Estimated by a model fitted to DFT

Within surrogate r2SCAN+rVV10, a film of monoclinic Hf₂Te (100) on orthorhombic BiF₃ (010) (remark: this method failed a lab check: work of separation) is found to have a work of separation (WoS) of 1.31 J/m². a film of orthorhombic WP₂ (021) on tetragonal LuVO₄ (110) was studied in surrogate r2SCAN+rVV10 (remark: this method failed a lab check: work of separation), where its work of separation (WoS) equals 0.51 J/m². a film of cubic LaPb₃ (110) on trigonal Ti₃O (101̄1) was studied in surrogate r2SCAN+rVV10, where its work of separation (WoS) equals 2.51 J/m². I41/a BaWO4(112) on F-43m BN(110) was studied in surrogate r2SCAN+rVV10, where its work of separation (WoS) equals 1.11 J/m². Pnma Cr3C(010) on I41/amd ScVO4(101) was studied in surrogate r2SCAN+rVV10 (remark: this method failed a lab check: work of separation), where its work of separation (WoS) equals 2.34 J/m². Within surrogate r2SCAN+rVV10, a film of monoclinic Nb₂Se₃ (101̄) on monoclinic LaNbO₄ (110) (remark: this method failed a lab check: work of separation) is found to have a work of separation (WoS) of 0.67 J/m². Within surrogate r2SCAN+rVV10, I-42d AgGaSe2(101) on I-42d CdSnP2(101) is found to have a work of separation (WoS) of 0.83 J/m². Within surrogate r2SCAN+rVV10, a film of cubic ZrRh₃ (110) on cubic ZrW₂ (100) is found to have a work of separation (WoS) of 5.52 J/m². Pm-3n V3Si(100) on Fm-3m PbTe(100) was studied in surrogate r2SCAN+rVV10 (remark: this method failed a lab check: work of separation), where its work of separation (WoS) equals 2.13 J/m². a film of cubic ScPd₃ (110) on orthorhombic SnS (100) was studied in surrogate r2SCAN+rVV10 (remark: this method failed a lab check: work of separation), where its work of separation (WoS) equals 1.85 J/m². Fd-3m MgCu2(110) on P-6m2 NbN(10-10) was studied in surrogate r2SCAN+rVV10, where its work of separation (WoS) equals 2.17 J/m². P6/mmm YCo5(10-10) on Pbcn Mo2C(010) was studied in surrogate r2SCAN+rVV10, where its work of separation (WoS) equals 4.53 J/m².